Machine-learning estimates for known or invented materials:

When a stack of two PdAsS monolayers is calculated with ML-r²SCAN+rVV10 (remark: this method failed a lab check), the work of separation is 0.458 J/m².
When the (20-21) surface of V4AuGaC2 in P-6m2 is calculated with ML-r2SCAN, the surface energy is 2.12 J/m2.
We ran an ML model of a dielectric-dependent hybrid + spin-orbit coupling on Ba0.5Ca0.5Hf0.25Sn0.75O3/PbZrO3 on KTa0.5Nb0.5O3(001) (remark: this method failed a lab check) and found that its electron barrier from the first layer into the second is -0.58 eV.
When orthorhombic KSnAsS5 in Pbam is calculated with ML-r²SCAN+rVV10, the hole mass is 2.57 m_e.